Surrogate-model predictions

- Pcca BiGaO3(001)/R-3 ZnSnF6(01-12) stack: ML-r2SCAN+rVV10 work of separation (WoS) 1.4 J m⁻²
- Pnma TaVO5(101)/I4_1/a BaMoO4(101) stack: ML-r2SCAN+rVV10 work of separation (WoS) 0.4 J m⁻²
- P6_3/m Nb3Se4(11-20)/Fm-3m BaTe(100) stack: ML-r2SCAN+rVV10 (remark: this method failed a lab check: work of separation) work of separation (WoS) 0.4 J m⁻²
- Pbam Ru5Si3(010)/I-42m Ag2ZnSnS4(001) stack: ML-r2SCAN+rVV10 (remark: this method failed a lab check: work of separation) work of separation (WoS) 1.5 J m⁻²
- Fm-3m Pb(100)/Im-3m Fe(111) stack: ML-r2SCAN+rVV10 work of separation (WoS) 2.4 J m⁻²
- P63/mmc Hf(10-11) on Pm-3m ZrRu(100): ML-r2SCAN+rVV10 work of separation (WoS) 5.6 J m⁻²
- Im-3m W(110)/Pnma BaCu2S2(100) stack: ML-r2SCAN+rVV10 (remark: this method failed a lab check: work of separation) work of separation (WoS) 2.8 J m⁻²
- Fm-3m TaN(100)/P4_2/mnm SnO2(100) stack: ML-r2SCAN+rVV10 (remark: this method failed a lab check: work of separation) work of separation (WoS) 3.1 J m⁻²
- P2/c MgWO4(110) on F-43m CdS(110): ML-r2SCAN+rVV10 work of separation (WoS) 0.4 J m⁻²
- Cmcm NbB(010)/I4_1/amd ScVO4(101) stack: ML-r2SCAN+rVV10 (remark: this method failed a lab check: work of separation) work of separation (WoS) 2.3 J m⁻²
- P4/mbm Mo3B2(201) on Pm-3m HoRh(110): ML-r2SCAN+rVV10 work of separation (WoS) 3.6 J m⁻²
- Cmcm HfSi2(001)/I4/mmm In(001) stack: ML-r2SCAN+rVV10 work of separation (WoS) 1.5 J m⁻²
- I4/mcm V5Si3(100)/P4/nmm TaMoN(001) stack: ML-r2SCAN+rVV10 work of separation (WoS) 2.8 J m⁻²
- Fm-3m CsF(110)/C2/m AlWO4(20-1) stack: ML-r2SCAN+rVV10 work of separation (WoS) 0.4 J m⁻²
- Rh(111) in contact with ZnTiO3(10−14): ML-r2SCAN+rVV10 (remark: this method failed a lab check: a work of adhesion's change between two substrates) interfacial cleavage energy 1.4 J m⁻²
- P4_132 Nb3Al2C(110)/P4_12_12 SiO2(100) stack: ML-r2SCAN+rVV10 (remark: this method failed a lab check: work of separation) work of separation (WoS) 2.8 J m⁻²
- I4/mmm SrGa4(103) on P-3m1 BaMg2P2(10-11): ML-r2SCAN+rVV10 (remark: this method failed a lab check: work of separation) work of separation (WoS) 1.1 J m⁻²
- Pnma Ni2Si(001)/P4/mmm MnPd(110) stack: ML-r2SCAN+rVV10 work of separation (WoS) 3.5 J m⁻²
- Pb(111) on HfO2(100) (polar orthorhombic hafnia structure): ML-r2SCAN+rVV10 (remark: this method failed a lab check: a work of adhesion's change between two substrates) interfacial cleavage energy 0.5 J m⁻²
- P-6m2 NbN(10-12)/P6_3/mmc SrAgP(10-12) stack: ML-r2SCAN+rVV10 (remark: this method failed a lab check: work of separation) work of separation (WoS) 2.7 J m⁻²
- Pnnm CuSe2(101)/Fm-3m LaTe(100) stack: ML-r2SCAN+rVV10 work of separation (WoS) 2.2 J m⁻²
- Fm-3m YH2(111) on R-3m RbLaSe2(10-14): ML-r2SCAN+rVV10 (remark: this method failed a lab check: work of separation) work of separation (WoS) 0.6 J m⁻²
- Im-3m W(110)/P2_1/c As2Se3(010) stack: ML-r2SCAN+rVV10 (remark: this method failed a lab check: work of separation) work of separation (WoS) 2.4 J m⁻²
- Pm-3m RuAl(100)/R-3m NaInS2(10-11) stack: ML-r2SCAN+rVV10 (remark: this method failed a lab check: work of separation) work of separation (WoS) 2.5 J m⁻²